compound  space group  functional  ε(0)
MoYO4  Cmmm  ML-PBEsol+U  55.1
MgSr2BaSe4  Cmcm  ML-r2SCAN and r2SCAN+rVV10  11.0
HfBeN2  Pnma  ML-r²SCAN  23.1
HfGaScO5  P2_1/m  ML-r²SCAN  14.0
Ba7SrPu2Ga2O18  C2/c  ML-r2SCAN+U and HSE06  18.9
VBa2N3  P-1  ML-r²SCAN  20.8
Bi4Ra8O17  Cm  ML-r²SCAN  24.5
WZnRa2O6  Fm-3m  ML-r2SCANh  28.8
Fr2K4Zn2O5  C2/m  ML-r2SCANh  10.5
UPd3Pb2S6  Fmmm  ML-PBEsol+U  40.2
InVO3  P2/c  ML-r2SCAN+U and HSE06  14.7
AgAuAl2O4  P-6m2  ML-r²SCAN  10.9
NiLi2O2  P1  ML-r2SCAN+U and HSE06  7.8
TiBe2O4  R-3  ML-r²SCAN  8.4
ZrNb(PSe4)3  R3c  ML-r²SCAN  10.4
HgRa3O4  Cmmm  ML-r²SCAN  22.8